Properties predicted by machine learning for materials that may not exist (not simulated directly):

We ran ML-r2SCAN on Ba3Er2Ta6H25 (I41/amd) and found that its heat of formation is -0.46 eV atom⁻¹.
When a TiIr contact to AlSb(001) is calculated with ML-r2SCAN, the specific interface energy γi is 0.64 J m⁻².
We ran ML-r2SCAN on the Al8Fe3Co4Ni9 (10-14) surface (R-3m) and found that its surface formation energy is 2.29 J m⁻².
When Ba6LaY(BO3)6 (Immm) is calculated with ML-r2SCAN, the effective hole mass is 5.7 m₀.
We ran ML-r2SCAN+U on TiRhF6 (Fm-3m) and found that its predicted bandgap energy is 0.64 eV.
When non-crystalline S59As25Sb16 is calculated with ML-r2SCAN+D3 (remark: a learned potential made the glass), the formation energy per atom is -0.11 eV atom⁻¹.
When non-crystalline Al2O3-TiO2-Ga2O3 (molar ratio 60.2:30.5:9.3) is calculated with ML-r2SCAN+rVV10 (remark: a learned potential made the glass), the tensile modulus is 150 GPa.
When the ZnRu3 (221) surface (Pm-3m) is calculated with ML-r2SCAN, the WF is 4.65 eV.
We ran ML-r2SCAN on non-crystalline ZnO-In2O3 (26.6 mol% In2O3, balance ZnO) (remark: a learned potential made the glass) and found that its ε(0) is 14.2.
We ran ML-r2SCAN+rVV10 on Ar(111) [Fm-3m] on an InAs(110) [F-43m] substrate (remark: this method failed a lab check) and found that its interfacial work of separation is 0.12 J m⁻².
When VIr3(111) [Pm-3m] on a SrMg2Bi2(0001) [P-3m1] substrate is calculated with ML-r2SCAN+rVV10 (remark: this method failed a lab check), the interfacial work of separation is 2.09 J m⁻².
When ordered SnSe0.5S0.5 (Cmcm) is calculated with ML-HSE06, the optical permittivity ε_opt is 13.7.
We ran ML-r2SCAN+rVV10 with HSE06 band edges on a NbRu(101) [P4/mmm] contact to GaN(110) [F-43m], fit 2 (remark: this method failed a lab check) and found that its n-type SBH is 0.73 eV.
We ran ML-r2SCAN+rVV10 on non-crystalline SiO2-B2O3-ZrO2 (molar ratio 71.9:19.8:8.4) (remark: a learned potential made the glass) and found that its volumetric mass density is 2.29 g/cm^3.
We ran ML-PBEsol on MnSn3 (C2/m) and found that its resistivity ρ at 300 K is 60 micro-ohm cm.
We ran ML-RPBE on the SRO (0001) surface (P63/mmc) and found that its RPBE ΔE_ads(*C) is 3.11 eV.